These calculated values have been blurred a little, so none is exact

approximate HSE06 run on monoclinic HfO2, complex of a Ca_Hf substitution and N in place of one O atom (remark: the host may rearrange around Ca_Hf(0)) finished: binding energy (positive if they attract) (between neutral defects) = 2.66 eV